Predictions of a model fitted to DFT for known or invented materials (not simulated directly)

| Compound | Functional | Remark | Result |
|---|---|---|---|
| amorphous Si0.45Al0.37B0.18O1.725 | ML-r2SCAN+rVV10 | a learned potential made the glass | mass density ρm 2.4 g/cc |
| ScAg/GaN(000-1) | ML-r2SCAN with HSE06 band edges | this method failed a lab check | electron injection barrier 0.3 eV |